Neural-network predictions for known or invented materials

| Compound | Method | Remark | Interface separation energy [J/m^2] |
|---|---|---|---|
| P42/mmc PtS(101) on Fm-3m LiI(100) | ML-r2SCAN+rVV10 | this method failed a lab check | 0.58 |
| cubic Ge(111)/rhombohedral CuInO₂(01-12) interface | ML-r2SCAN+rVV10 | this method failed a lab check | 1.33 |
| cubic OsSi(100)/monoclinic SrBi₂O₄(100) interface | ML-r2SCAN+rVV10 | this method failed a lab check | 1.27 |
| tetragonal W₅Si₃(110)/tetragonal Nb₄N₅(001) interface | ML-r2SCAN+rVV10 | this method failed a lab check | 2.89 |
| tetragonal AlInP₂(100) [zincblende (110)]/orthorhombic Ag₂SeO₄(011) interface | ML-r2SCAN+rVV10 | this method failed a lab check | 1.63 |
| trigonal PtSe₂(0001)/cubic HfW₂(111) interface | ML-r2SCAN+rVV10 | this method failed a lab check | 2.81 |
| P63/mmc Mg(0001) on Immm Nb3B4(011) | ML-r2SCAN+rVV10 | this method failed a lab check | 2.74 |
| Im-3m Cr(111) on F-43m GaSb(110) | ML-r2SCAN+rVV10 | this method failed a lab check | 2.43 |